Values estimated by a neural network for known or invented materials

We ran ML-r²SCAN with hybrid band edges on the interface between amorphous Hf0.5Y0.5O1.07N0.46 and MoTe2 monolayer (remark: a learned potential made the glass; this method failed a lab check) and found that its conduction band offset (Hf0.5Y0.5O1.07N0.46 minus MoTe2) is 2.26 eV.